These calculated values have been blurred a little, so none is exact

compound  space group  case  theory  remark  result
polar orthorhombic HfO2  -  oxygen vacancy paired with interstitial hydrogen  approximate HSE06  -  binding energy (positive if they attract) (v_O(+2) + H_i(+1) → v_O–H_i(+3)) -0.2 eV
HfZrO4  Pc  La_Hf-Si_Hf pair, an ordered alloy  approximate HSE06  -  charge-neutral pair binding energy 0.57 eV
monoclinic ZrO2  -  Ga in place of one Zr atom paired with a Ge atom occupying a Zr site  approximate HSE06  -  -1/-3 level, VBM-referenced 3.3 eV
h-BN  P63/mmc  first-neighbour pair formed by the N_B substitutional defect and a vacancy left by a missing B atom  approximate HSE06  N_B–v_B(+3) can rearrange into a lower defect; a lower state of N_B–v_B(+3) may be missing; N_B–v_B(+3) may not be converged; N_B(+2) may not be converged; v_B can rearrange into a lower defect  stabilization energy of the pair in N_B(+2) + v_B(0) + h⁺ → N_B–v_B(+3) 3.99 eV
silicon  -  one Al atom in place of a host Si atom and a single Al atom replacing Si on neighbouring sites  approximate HSE06  -  energy lowering upon pairing, Al_Si(-1) + Al_Si(-1) + 2 h⁺ → Al_Si–Al_Si(0) 0.78 eV
rutile SnO2  -  nearest-neighbour pair of substitutional Zn on the Sn site and N on the O sublattice  approximate HSE06  -  0/-2 thermodynamic level (from VBM) 1.98 eV
α-Al2O3  -  Mg on Al's site next to Si on Al's site  approximate HSE06  -  pair binding energy for a Fermi level at the valence band's top -0.33 eV
4H-SiC  -  N on the C sublattice next to the V_Si defect  approximate HSE06  N_C–v_Si can rearrange into a lower defect; v_Si can rearrange into a lower defect  binding energy (attraction positive) for N_C(+1) + v_Si(-2) → N_C–v_Si(-1) 2.57 eV
MgO  Fm-3m  Al on Mg's site next to N on O's site  approximate HSE06  -  binding energy with the Fermi level at mid-gap 0.88 eV
bulk 2H-MoS2  -  one Nb atom in place of a host Mo atom adjacent to substitutional Cl on the S site  approximate HSE06  -  transition level for 0/-1 relative to the VBM 1.14 eV
hexagonal GaN  -  Mn on Ga's site next to S on N's site  approximate HSE06  -  association energy for Mn_Ga(0) + S_N(+1) → Mn_Ga–S_N(+1) 0.31 eV
c-In2O3  -  Zr on the In sublattice directly beside a single Hf atom replacing In  approximate HSE06  -  neutral-state association energy -0.47 eV
zinc-blende GaAs  F-43m  N_As substitutional defect directly beside an empty Ga lattice site  approximate HSE06  v_Ga can rearrange into a lower defect  energy released by the reaction N_As(0) + v_Ga(-2) → N_As–v_Ga(-2) 0.46 eV
wurtzite AlN  P63mc  Hf_Al-Si_Al complex  approximate HSE06  -  +1/0 thermodynamic level (from VBM) 4.45 eV
Si2N2O  Cmc21  nearest-neighbour pair of a vacancy left by a missing Si atom and the F-on-O substitution  approximate HSE06  F_O–v_Si(-3) may not be converged  E_C − ε(-2/-3) 3.33 eV
tetragonal SrTiO3  I4/mcm  Mg substituting for Ti immediately neighbouring Al occupying one Ti site  approximate HSE06  sensitive to the host's soft mode; the perfect host can distort, which the reference lacks; the host may rearrange around Al_Ti–Mg_Ti(0); the host may rearrange around Mg_Ti(0)  binding energy, neutral complex from neutral partners 0.68 eV
cubic Sc2O3  -  F_O-Si_Sc complex  approximate HSE06  -  transition level above valence band (0/-2) 5.77 eV
Al  -  Ag_Al–V_Al complex, fcc  approximate r2SCAN  -  migration enthalpy (in all three dimensions) 0.7 eV
zinc-blende CdTe  F-43m  complex of As at a site normally held by Te and the In-on-Cd substitution at nearest-neighbour separation  approximate HSE06  -  binding energy, neutral complex from neutral partners 2.4 eV
monoclinic Ga2O3  -  In occupying one Ga site immediately neighbouring the Zn-on-Ga substitution  approximate HSE06  -  pair binding energy (In_Ga(0) + Zn_Ga(+1) → In_Ga–Zn_Ga(+1)) 0.22 eV
bixbyite Y2O3  -  F_O-Hf_Y complex  approximate HSE06  -  position of the +2/0 level above the VBM 4.42 eV
bulk 2H-WS2  -  W vacancy next to the W vacancy  approximate HSE06  the host may rearrange around v_W–v_W(-1)  stabilization energy of the pair in v_W(-1) + v_W(0) → v_W–v_W(-1) 2.04 eV
wurtzite ZnO  -  complex of Cu substituting for Zn and a V_Zn vacancy  approximate HSE06  -  binding energy associated with Cu_Zn(0) + v_Zn(+1) → Cu_Zn–v_Zn(+1) 0.66 eV
α-quartz GeO2  -  nearest-neighbor pair of hafnium substituting for germanium and hafnium substituting for germanium  approximate HSE06  -  transition level for +1/0 relative to the VBM 1.11 eV